Output of a DFT surrogate for known or invented materials (not simulated directly):

ML-r2SCAN+rVV10 run on Ca4MgTe5 (R-3m, no. 166) finished: K0 = 43 GPa
ML-DFT-r2SCAN run on Ni4Zn6Si2H (Fd-3m, no. 227) finished: predicted energy band gap = 0.0 eV
ML-DFT-r2SCAN run on largely disordered Hf3Ru on an a-Al2O3 substrate, with 7 O/nm² at the interface (remark: a learned potential made the glass; this method failed a lab check) finished: gate electrode EWF = 3.5 eV
ML-r2SCAN+rVV10 run on Mg2ZnS3(33-1) (Cc, no. 9) finished: surface formation energy = 0.7 J/m^2
ML-r2SCAN+rVV10 with HSE06 band edges run on MgB9N(0001)/lead(II) oxide (100) interface finished: VBM of the film relative to the substrate = 1.2 eV
ML-DFT-HSE06 run on Rb2CoO2 (P-3m1, no. 164) finished: heat of formation = -1.2 eV atom⁻¹
ML-DD-r2SCANH with spin-orbit coupling run on PrZn2Ga2AuO7 (P-1, no. 2) (remark: 4f levels left out) finished: predicted energy band gap = 3.2 eV
ML-r2SCAN with HSE06 band edges run on Mo2B on 3C-SiC(110) (remark: this method failed a lab check) finished: electron injection barrier = 0.5 eV
ML-DFT-r2SCAN run on Y3Al4V5Fe6Pd2 (Cm) finished: predicted energy band gap = 0.0 eV
ML-r2SCAN+rVV10 with HSE06 band edges run on Ba2OS (P4/nmm), K on Ba's site (remark: further charges may be stable) finished: acceptor ionization energy (0/-) = 0.5 eV
ML-r2SCAN+rVV10 run on RbCaSbSe4 (P21/m, no. 11) finished: conduction-band effective mass = 0.6 mₑ
ML-DFT-r2SCAN run on Mg11V5Ge6Mo2O28 (P3), at 300 K finished: κL (isotopically pure) = 12 W/(m·K)